| compound | space group | method | estimated band gap [eV] |
|---|---|---|---|
| C17H15IO2S | P-1 | ML-HSE06 | 3.78 |